Within ML-r2SCAN meta-GGA, orthorhombic ScYCo2Al2 (Imm2) is found to have a rigidity modulus of 50 GPa.